Approximate values from a learned model for possibly hypothetical materials:

According to ML-r²SCAN, Co<sub>73</sub>Cr<sub>7</sub>B<sub>14</sub>P<sub>6</sub> metallic glass (remark: a learned potential made the glass) has a mean bond length of 2.440 Å.

According to ML-r²SCAN+rVV10, a-(TeO<sub>2</sub>)<sub>0.69</sub>(GeO<sub>2</sub>)<sub>0.31</sub> (remark: a learned potential made the glass) has a mean bond length of 1.901 Å.

According to ML-r²SCAN, amorphous Co83B10Hf7 (remark: a learned potential made the glass) has a mean bond length of 2.500 Å.

According to ML-r²SCAN+rVV10, amorphous 64.2SnO<sub>2</sub>·30.5SiO<sub>2</sub>·5.3Ga<sub>2</sub>O<sub>3</sub> (remark: a learned potential made the glass) has a mean bond length of 1.946 Å.

According to ML-r²SCAN+rVV10, amorphous 56.8SnO<sub>2</sub>·14.8Ga<sub>2</sub>O<sub>3</sub>·14.2In<sub>2</sub>O<sub>3</sub>·14.2SiO<sub>2</sub> (remark: a learned potential made the glass) has a mean bond length of 2.016 Å.

According to ML-r²SCAN+rVV10, amorphous 98HfO<sub>2</sub>·2Ta<sub>2</sub>O<sub>5</sub> (remark: a learned potential made the glass) has a mean bond length of 2.102 Å.

According to ML-r²SCAN+rVV10, amorphous 74.2HfO<sub>2</sub>·25.8Lu<sub>2</sub>O<sub>3</sub> (remark: a learned potential made the glass) has a mean bond length of 2.160 Å.

At the ML-r²SCAN level, Fe<sub>53</sub>Co<sub>19</sub>Ta<sub>16</sub>B<sub>12</sub> metallic glass (remark: a learned potential made the glass) shows a mean bond length of 2.570 Å.

At the ML-r²SCAN+rVV10 level, a-(HfO<sub>2</sub>)<sub>0.59</sub>(SiO<sub>2</sub>)<sub>0.41</sub> (remark: a learned potential made the glass) shows a mean bond length of 1.949 Å.

At the ML-r²SCAN+rVV10 level, amorphous 45.9Nb<sub>2</sub>O<sub>5</sub>·36.1TiO<sub>2</sub>·18Bi<sub>2</sub>O<sub>3</sub> (remark: a learned potential made the glass) shows a mean bond length of 2.046 Å.

At the ML-r²SCAN+rVV10 level, a-Ge<sub>45</sub>Si<sub>10</sub>Te<sub>7</sub>Se<sub>38</sub> (remark: a learned potential made the glass) shows a mean bond length of 2.472 Å.

According to ML-r²SCAN+rVV10, a-Ga<sub>45</sub>Te<sub>16</sub>Se<sub>39</sub> (remark: a learned potential made the glass) has a mean bond length of 2.519 Å.

At the ML-r²SCAN+rVV10 level, amorphous La91H9 oxide (remark: a learned potential made the glass) shows a mean bond length of 2.426 Å.

According to ML-r²SCAN+rVV10, amorphous 86Ta<sub>2</sub>O<sub>5</sub>·14Al<sub>2</sub>O<sub>3</sub> (remark: a learned potential made the glass) has a mean bond length of 1.933 Å.

According to ML-r²SCAN+rVV10, amorphous 80ZnO·14.7SnO<sub>2</sub>·5.3Ga<sub>2</sub>O<sub>3</sub> (remark: a learned potential made the glass) has a mean bond length of 1.992 Å.

According to ML-r²SCAN, W<sub>87</sub>P<sub>13</sub> metallic glass (remark: a learned potential made the glass) has a mean bond length of 2.844 Å.

At the ML-r²SCAN+rVV10 level, amorphous 51.6HfO<sub>2</sub>·25.8Al<sub>2</sub>O<sub>3</sub>·12.6TiO<sub>2</sub>·10.1GeO<sub>2</sub> (remark: a learned potential made the glass) shows a mean bond length of 1.969 Å.

According to ML-r²SCAN, Fe<sub>57</sub>Zr<sub>7</sub>B<sub>36</sub> metallic glass (remark: a learned potential made the glass) has a mean bond length of 2.422 Å.

At the ML-r²SCAN+rVV10 level, amorphous 64ZrO<sub>2</sub>·21SiO<sub>2</sub>·15BaO (remark: a learned potential made the glass) shows a mean bond length of 2.205 Å.

At the ML-r²SCAN+rVV10 level, amorphous Ca20Ge57S23 (remark: a learned potential made the glass) shows a mean bond length of 2.589 Å.

At the ML-r²SCAN+rVV10 level, amorphous 71.8HfO<sub>2</sub>·23.1La<sub>2</sub>O<sub>3</sub>·5.1Y<sub>2</sub>O<sub>3</sub> (remark: a learned potential made the glass) shows a mean bond length of 2.271 Å.

At the ML-r²SCAN+rVV10 level, amorphous 94ZnO·6GeO<sub>2</sub> (remark: a learned potential made the glass) shows a mean bond length of 1.969 Å.

According to ML-r²SCAN+rVV10, amorphous 32.9Y<sub>2</sub>O<sub>3</sub>·63ZrO<sub>2</sub>·4.1Nb<sub>2</sub>O<sub>5</sub> (remark: a learned potential made the glass) has a mean bond length of 2.211 Å.

According to ML-r²SCAN, amorphous Ir78Te22 (remark: a learned potential made the glass) has a mean bond length of 2.749 Å.

According to ML-r²SCAN+rVV10, a-Sn<sub>16</sub>Ge<sub>15</sub>Te<sub>50</sub>S<sub>19</sub> (remark: a learned potential made the glass) has a mean bond length of 2.701 Å.

At the ML-r²SCAN+rVV10 level, amorphous 23.5Al<sub>2</sub>O<sub>3</sub>·44.4HfO<sub>2</sub>·32.1SiO<sub>2</sub> (remark: a learned potential made the glass) shows a mean bond length of 1.904 Å.

According to ML-r²SCAN, Zr<sub>79</sub>Ti<sub>21</sub> metallic glass (remark: a learned potential made the glass) has a mean bond length of 3.141 Å.

According to ML-r²SCAN+rVV10, amorphous 71.8ZrO<sub>2</sub>·22.4Ta<sub>2</sub>O<sub>5</sub>·5.8Sc<sub>2</sub>O<sub>3</sub> (remark: a learned potential made the glass) has a mean bond length of 2.083 Å.

According to ML-r²SCAN, Ti<sub>60</sub>Sr<sub>40</sub> metallic glass (remark: a learned potential made the glass) has a mean bond length of 3.423 Å.

At the ML-r²SCAN+rVV10 level, a-Si<sub>0.56</sub>Mg<sub>0.38</sub>Te<sub>0.06</sub>O<sub>1.433</sub>N<sub>0.125</sub> (remark: a learned potential made the glass) shows a mean bond length of 1.831 Å.

According to ML-r²SCAN+rVV10, amorphous 45.5TiO<sub>2</sub>·19.8Al<sub>2</sub>O<sub>3</sub>·34.7HfO<sub>2</sub> (remark: a learned potential made the glass) has a mean bond length of 1.963 Å.

At the ML-r²SCAN+rVV10 level, a-Ga<sub>8</sub>In<sub>6</sub>Se<sub>86</sub> (remark: a learned potential made the glass) shows a mean bond length of 2.444 Å.